Estimates for ideal, clean interfaces

K2Se(110) grown on Ca3PN(110) was studied in ML-predicted r²SCAN+rVV10, where its work of separation equals 0.55 J/m².
Within ML-predicted r²SCAN+rVV10, R-3 CaSnO3(10-14) on I41/a SrMoO4(001) is found to have a work of separation of 1.1 J/m².
Au(001) deposited on WSi-ended W5Si3(110) was studied in ML-predicted r²SCAN+rVV10 (remark: this method has passed no lab check, and failed one on pairs that react), where its work of separation equals 3.41 J/m².
Within ML-predicted r²SCAN+rVV10, Sr(111) deposited on BaO(001) (remark: this method failed a lab check: a work of adhesion's change between two substrates) is found to have a work of separation of 0.66 J/m².